Calculated results with some random noise added

approximate HSE06 run on HfO2 [Pca21], N on O's site next to interstitial H finished: binding energy (positive if they attract) (N_O(-1) + H_i(+1) → N_O–H_i(0)) = 1.47 eV